Estimated by a model fitted to DFT

1. GaN, nearest-neighbor N_i–F_i pair: ML-HSE06 hybrid DFT (remark: shallow levels aren't counted) transition level above valence band (-1/-2) 3.03 eV
2. 2H-MoS2 in #194, nearest-neighbor Y_Mo–Ti_Mo pair: ML-estimated HSE06 hybrid DFT (remark: shallow levels aren't counted) transition level above valence band (-2/-3) 1.25 eV
3. AlN, complex formed by the vanadium interstitial and a La dopant on an Al site: surrogate HSE06 hybrid DFT (remark: shallow levels aren't counted) transition level above valence band (+1/0) 4.15 eV
4. c-BN, nearest-neighbor Ga_B–Fe_B pair: ML-estimated HSE06 hybrid DFT (remark: shallow levels aren't counted) transition level above valence band (+2/+1) 0.15 eV
5. β-Si3N4, nearest-neighbor Li_i–B_Si pair: ML-estimated HSE06 hybrid DFT (remark: shallow levels aren't counted) transition level above valence band (+1/0) 0.15 eV
6. theta-Al2O3, complex formed by the vanadium interstitial and a Ga dopant on an Al site: ML-estimated HSE06 hybrid DFT (remark: shallow levels aren't counted) transition level above valence band (+2/+1) 3.41 eV
7. 2H-WS2 in P63/mmc, Br on S's site next to interstitial C: estimated HSE06 hybrid DFT (remark: shallow levels aren't counted) transition level above valence band (0/-1) 0.89 eV
8. HfO2 in Pca21, Al on Hf's site next to Te on O's site: estimated HSE06 hybrid DFT (remark: shallow levels aren't counted) transition level above valence band (+7/+5) 0.73 eV